Estimated by a model fitted to DFT

Task: estimate the surrogate HSE06 result for a complex of a single Na atom replacing Hf and Sn at a site normally held by Hf at nearest-neighbour separation in monoclinic HfO2 (remark: shallow levels aren't counted).
Answer: ε(-1/-3) − E_V 1.73 eV

Q: What does estimated HSE06 give for interstitial In diffusion in SiC (space group P63mc) (4H, charge +3)?
A: The migration barrier is 2.28 eV.